Estimates for ideal, clean interfaces

| Crystal | Method | Remark | Work of separation [J/m²] |
|---|---|---|---|
| PdTe2 (0001) [P-3m1] grown on CuBr (111)A [F-43m] | ML-estimated r2SCAN+rVV10 | this method failed a lab check: work of separation | 0.61 |
| Pm-3m NbIr3(100) on Fd-3m Ti2C(100) | ML-estimated r2SCAN+rVV10 | - | 4.85 |
| PrPt2 (111) [Fd-3m] grown on Ta2C (0001) [P-3m1] | ML-estimated r2SCAN+rVV10 | - | 3.94 |
| Sr (10-10) [P6_3/mmc] grown on Al (100) [Fm-3m] | ML-estimated r2SCAN+rVV10 | - | 1.47 |
| Cu2CdSiTe4 (001) [I-42m] grown on SrMg2As2 (10-11) [P-3m1] | ML-estimated r2SCAN+rVV10 | - | 0.62 |
| ZrW2 (111) [Fd-3m] grown on HoTl (110) [Pm-3m] | ML-estimated r2SCAN+rVV10 | - | 3.53 |
| Pm-3m NdZn(111) on P63/mmc MgMoN2(0001) | ML-estimated r2SCAN+rVV10 | this method failed a lab check: work of separation | 2.55 |
| YSF (10-10) [P6_3/mmc] grown on KYS2 (10-14) [R-3m] | ML-estimated r2SCAN+rVV10 | - | 0.48 |
| Zn (0001)–MgWO4 (−111) interface | ML-estimated r2SCAN+rVV10 | this method failed a lab check: a work of adhesion's change between two substrates | 0.38 |
| I4/mcm CuAl2(211) on P21/c MoO2(010) | ML-estimated r2SCAN+rVV10 | - | 1.76 |
| K (110)–BeO (11−20) interface | ML-estimated r2SCAN+rVV10 | this method failed a lab check: a work of adhesion's change between two substrates | 0.4 |
| VNi3 (001) [I4/mmm] grown on K2PtCl6 (100) [Fm-3m] | ML-estimated r2SCAN+rVV10 | this method failed a lab check: work of separation | 0.72 |
| LiGa (110) [Fd-3m] grown on TiN (100) [Fm-3m] | ML-estimated r2SCAN+rVV10 | - | 1.11 |
| NbIr3 (111) [Pm-3m] grown on Ta (111) [Im-3m] | ML-estimated r2SCAN+rVV10 | - | 4.87 |
| Cu (111) [Fm-3m] grown on CuSe2 (010) [Pnnm] | ML-estimated r2SCAN+rVV10 | - | 1.5 |
| TiRu (111) [Pm-3m] grown on HfMo2 (110) [Fd-3m] | ML-estimated r2SCAN+rVV10 | - | 5.31 |